Estimates, from a fitted model

# ML-estimated E_g [eV]
Pb0.4Ca0.285Ba0.015Sr0.3MoO4 (I41/a, tetragonal) = 3.63
MgSiAs1.6N0.4 (I-42d, tetragonal) = 1.83
La5P2S9Cl3 = 3.15
TiTlCu3S4 = 1.80
Zn0.13Cd0.87S = 2.53
GaO7SbSm2 = 4.65
KSmCdSe3 = 2.43
Cs0.85Na0.15SmZnTe3 = 1.69
Lu0.08Nd0.92VO4 = 3.60
Ag2S4Si0.3Sn0.7Zn = 2.24
Sr3LaCoO6 = 1.90
CuSb9As3P2S14 = 1.34
La0.12Nd3.88C2Br5 = 0.76